Surrogate-model predictions

film of Mo<sub>3</sub>Ge(100) on BaZrO<sub>3</sub>(100) by ML-r²SCAN+rVV10 (remark: this method failed a lab check: work of separation) -> ideal work of separation (W<sub>sep</sub>) 1.74 J/m2
film of SiGe(110) on In<sub>6</sub>S<sub>7</sub>(100) by ML-r²SCAN+rVV10 -> ideal work of separation (W<sub>sep</sub>) 1.6 J/m2
film of LiBr(100) on Bi<sub>2</sub>GeO<sub>5</sub>(110) by ML-r²SCAN+rVV10 -> ideal work of separation (W<sub>sep</sub>) 0.32 J/m2
P42/mnm CoF2(110) on P-3m1 BaMg2As2(0001) by ML-r²SCAN+rVV10 -> ideal work of separation (W<sub>sep</sub>) 0.98 J/m2
film of InTaO<sub>4</sub>(010) on ferroelectric orthorhombic HfO<sub>2</sub>(100) by ML-r²SCAN+rVV10 -> ideal work of separation (W<sub>sep</sub>) 2.8 J/m2
film of YSi(010) on Y<sub>2</sub>C<sub>3</sub>(110) by ML-r²SCAN+rVV10 -> ideal work of separation (W<sub>sep</sub>) 1.93 J/m2
film of CuTe(001) on CaO<sub>2</sub>(001) by ML-r²SCAN+rVV10 (remark: this method failed a lab check: work of separation) -> ideal work of separation (W<sub>sep</sub>) 0.33 J/m2
film of TiIr<sub>3</sub>(100) on Si(111) by ML-r²SCAN+rVV10 (remark: this method failed a lab check: work of separation) -> ideal work of separation (W<sub>sep</sub>) 4.58 J/m2
Cmcm CaAg(010) on R-3m RbSmS2(0001) by ML-r²SCAN+rVV10 (remark: this method failed a lab check: work of separation) -> ideal work of separation (W<sub>sep</sub>) 0.3 J/m2
film of FeAl<sub>6</sub>(001) on Co<sub>2</sub>MnSn(111) by ML-r²SCAN+rVV10 -> ideal work of separation (W<sub>sep</sub>) 4.34 J/m2
film of Ag<sub>3</sub>Sn(001) on SrSi<sub>6</sub>N<sub>8</sub>(110) by ML-r²SCAN+rVV10 (remark: this method failed a lab check: work of separation) -> ideal work of separation (W<sub>sep</sub>) 1.72 J/m2
film of TbMg(111) on NdCd(111) by ML-r²SCAN+rVV10 -> ideal work of separation (W<sub>sep</sub>) 2.37 J/m2